# Properties predicted by machine learning (not simulated directly)

| compound | space group | system | method | frequency at which the normalised accumulated lattice thermal conductivity reaches 50% [cm^-1] |
|---|---|---|---|---|
| K₃Na₂SnP₃ | Cmce | at 300 K | ML-r2SCAN+rVV10 | 35.0 |
| MgVAsO6 | P-31c | at 300 K | ML-r2SCAN+U | 85.8 |
| Pb₂(BO₃)Br | P321 | at 300 K | ML-DFT (r2SCAN) | 31.3 |
| Ni₃La₇O₁₃I | F-43c | at 300 K | ML-r2SCAN+U | 47.6 |
| HgGaPSe | R3m | at 300 K | ML-r2SCAN+rVV10 | 70.7 |
| SrMg₅P₄ | P-3m1 | at 300 K | ML-DFT (r2SCAN) | 79.6 |
| Ta₂V₄O₁₅ | P4/n | at 300 K | ML-DFT (r2SCAN) | 54.0 |
| Th3Au3Sb4 | I-43d | at 300 K | ML-DFT (r2SCAN) | 29.4 |
| Ag₂ZnSiSe₂S₂ | Fmm2 | at 300 K | ML-DFT (r2SCAN) | 37.1 |
| barium metatantalate (BaTa₂O₆) | Pnma | at 300 K | ML-DFT (r2SCAN) | 63.3 |
| Li4Al4ZnCd3S12 | P-42m | at 300 K | ML-DFT (r2SCAN) | 38.8 |
| hafnium germanate (HfGeO₄) | P2₁2₁2 | at 300 K | ML-DFT (r2SCAN) | 70.6 |
| Be4Te3S | Pmn21 | at 300 K | ML-r2SCAN+rVV10 | 57.5 |
| PdMnF₆ | P-1 | at 300 K | ML-r2SCAN+U | 62.0 |
| Sc2Cu5Bi3Te5S5 | C2/m | at 300 K | ML-DFT (r2SCAN) | 26.3 |
| Ba₂SrLa₂As₄ | P4/mmm | at 300 K | ML-r2SCAN+rVV10 | 44.4 |
| Mg3TeSe2 | Cc | at 300 K | ML-r2SCAN+rVV10 | 39.0 |
| TlCrSbO₆ | P4₂nm | at 300 K | ML-r2SCAN+U | 64.3 |
| BiMn(BO3)2 | P-1 | at 300 K | ML-r2SCAN+U | 63.3 |
| Ba₃SeF₃ | R-3 | at 300 K | ML-r2SCAN+rVV10 | 36.1 |
| Cd3Te2S | R3m | at 300 K | ML-r2SCAN+rVV10 | 23.3 |
| Ca₃LaO₃Cl₃ | Pnma | at 300 K | ML-DFT (r2SCAN) | 62.3 |
| NiFeO2F | C2/m | at 300 K | ML-r2SCAN+U | 78.9 |
| ReCl3 | P1 | at 300 K | ML-r2SCAN+U+rVV10 | 24.5 |